Q: What does ML-r2SCAN with HSE06 band edges give for Mg$_{In}$ in AlIn$_{3}$P$_{4}$ in P$\bar{4}$3m (in the growth limit that most favours this defect) (remark: further charges may be stable)?
A: The midgap formation energy is 0.34 eV.

Q: What does ML-r2SCAN with HSE06 band edges give for Mn$_{Ca}$ in nordenskiöldine (B$_{2}$CaO$_{6}$Sn) (in the growth limit that most favours this defect) (remark: further charges may be stable)?
A: The midgap formation energy is 0.41 eV.

Task: estimate the ML-r2SCAN with HSE06 band edges result for La$_{K}$ in K$_{3}$La$_{3}$O$_{8}$Zr in R$\bar{3}$m (in the growth limit that most favours this defect) (remark: further charges may be stable).
Answer: midgap formation energy -1.81 eV

Task: estimate the ML-r2SCAN with HSE06 band edges result for F$_{O}$ in Ca$_{5}$O$_{6}$Sr in C2/m (in the growth limit that most favours this defect) (remark: further charges may be stable).
Answer: midgap formation energy -0.89 eV

Q: What does an ML model of the study of a defect (r2SCAN, against HSE06's band edges) give for F$_{i}$ in F$_{2}$Sr in Fm$\bar{3}$m (remark: further charges may be stable)?
A: The defect formation energy E$_{f}$ (E$_{F}$ at midgap, most favorable chemical potentials) is -0.85 eV.

Task: estimate the ML-r2SCAN+rVV10 with HSE06 band edges result for B on Ge's site in GeSb4S7 in P21/m (in the growth that favours it most) (remark: further charges may be stable).
Answer: midgap formation energy 1.15 eV

Task: estimate the ML-r2SCAN with HSE06 band edges result for Er$_{Li}$ in ErLiO$_{2}$ in C2/c (in the growth limit that most favours this defect) (remark: further charges may be stable).
Answer: midgap formation energy -1.56 eV

Q: What does ML-r2SCAN+rVV10 with HSE06 band edges give for Mg$_{Al}$ in Ag$_{2}$AlInSe$_{4}$ in I$\bar{4}$ (in the growth limit that most favours this defect) (remark: further charges may be stable)?
A: The midgap formation energy is 0.41 eV.